Provenance: each value below was estimated by a machine-learned model emulating the named method, and none was calculated or measured. Some random noise has been added.

For Au(111) on Nb-ended aluminium diboride-type NbB2(0001) with S at a dose of 1.4e15 cm^-2 trapped beneath the film (remark: this method has passed no lab check, and failed one on pairs that react), the impurity-modified work of separation expected from ML-estimated r2SCAN+rVV10 is about 0.9 J/m2.
If ML-estimated r2SCAN is used for the CaSi/SiGe(001) heterointerface hosting Bi substituting for Si (remark: an idealized interface), the resulting segregation energy per atom (most stable interface position minus a position inside the semiconductor) is -2.0 eV.
Question: For Na on the In sublattice paired with the Cr interstitial at nearest-neighbour distance in InGaAs2 (P-4m2) (remark: all defects neutral), what is the pair binding energy in ML-estimated HSE06? Answer: 1.81 eV.
Note that the ML-estimated r2SCAN relaxed adhesion energy (work per area to split the interface, minimized over which surface keeps the impurity) for the Mo(110)-on-aluminium diboride-type ScB2(10-11) interface carrying 4.8 Cl atoms per square nanometre (remark: not checked against measurements) is 0.1 J/m2.
As for an interstitial Au atom bound to the Bi2V cluster in germanium (remark: all defects neutral), the interstitial trapping energy with ML-estimated HSE06 comes out at 3.1 eV.
ML-estimated HSE06 puts the binding energy (energy released when two neutral defects form a neutral pair) for Be at a site normally held by Ge immediately neighbouring an extra Cu atom between lattice sites in germanium at 1.4 eV.
The value we adopt for the ML-estimated HSE06 neutral-state binding energy of the Br_Se substitutional defect in the first coordination shell of substitutional Sb on the W site in bulk 2H-WSe2 is about 2.2 eV.
Method: ML-estimated HSE06; property: binding energy (cost of moving the two defects far apart, all species neutral); structure: cubic BN containing the Nb_i defect and the C_B substitutional defect as nearest neighbours; value: about 3.2 eV.
Entry for an interstitial F atom next to the Cu_Ge substitutional defect in germanium: ML-estimated HSE06 pairing energy (isolated neutral defects minus neutral pair, positive if bound) = 0.76 eV.
The short answer is that the ML-estimated r2SCAN dopant segregation energy for the AuCu (relaxed from COD 9004223)/Si(001) interface with one Bi atom in place of a host Si atom (remark: an idealized interface) is -0.80 eV.
For NiAl(110) in contact with rhombohedral perovskite-type LaAlO3(10-10) across an interface containing 4.3e14 H atoms per square centimetre (remark: this method failed a lab check: a work of adhesion's change between two substrates), the interfacial work of separation (both surfaces relaxed, impurity retained by the one that binds it more strongly) expected from ML-estimated r2SCAN+rVV10 is 0.8 J/m².
ML-estimated HSE06 binding energy (cost of moving the two defects far apart, all species neutral) for Ge containing Li at a site normally held by Ge and the Zr interstitial as nearest neighbours: 2.8 eV.
Within ML-estimated HSE06, the neutral complex binding energy for a single Sr atom replacing Ge adjacent to Ni at an interstitial site in Ge (Fd-3m) comes to about 2.1 eV.
Estimated interfacial work of separation (both surfaces relaxed, impurity retained by the one that binds it more strongly) for rock salt-type NaF(001) covered first with a sheet density of 9.6e14 C atoms per cm² and then with V(110) (remark: not checked against measurements) (ML-estimated r2SCAN): 0.4 J/m2.
In this work, the segregation energy (final minus initial energy as the dopant leaves the semiconductor interior for the best interface site) for the W_i defect at the buried interface of NbH2-covered Si(110) (remark: an idealized interface) at the ML-estimated r2SCAN level is -2.5 eV.
According to ML-estimated HSE06, the binding energy (separated minus paired, all defects neutral) for SiGe, ordered as zinc blende (the real alloy is random) containing one Zr atom in an interstitial position and a single Ga atom replacing Si as nearest neighbours equals 1.8 eV.
The table lists the ML-estimated HSE06 binding energy (neutral pair relative to its separate neutral parts, positive if bound) for one Mg atom in place of a host Ge atom with Sr on the Si sublattice as its nearest neighbour in SiGe (F-43m) as 2.55 eV.
